Estimates from a network trained on simulations for materials that may not exist

ML-DFT-r2SCAN run on AgBi2KO4(1 3 1) (C2/m, No. 12) finished: IP = 4.40 eV
ML-r2SCAN+rVV10 with HSE06 band edges run on TiN(100)/1L-ZrNCl (remark: this method failed a lab check) finished: Φ_Bn = -0.04 eV
ML-r2SCAN+rVV10 run on C2Mg6V (R-3, No. 148) finished: estimated energy band gap = 0.00 eV
ML-r2SCAN+rVV10 on a learned potential's paths run on MnAsS (P21/c), S migration by the vacancy mechanism, path: the easiest finished: migration barrier = 1.36 eV
ML-r2SCAN+U run on Al3Bi2Ca6NdO15 (Imma, No. 74) finished: bulk modulus B_0 = 131 GPa
ML-DFT-r2SCAN run on IrMg3O6 (P21/c, No. 14) (remark: without LO-TO splitting) finished: highest Γ-point phonon frequency = 756 cm⁻¹
ML-DFT-r2SCAN run on Zr (P63/mmc), dilute Fe solute finished: solution energy relative to the elemental solute = 1.05 eV
ML-r2SCAN with HSE06 band edges run on Y2In/β-Ga2O3(100) stack (remark: this method failed a lab check) finished: Φ_Bn = 0.06 eV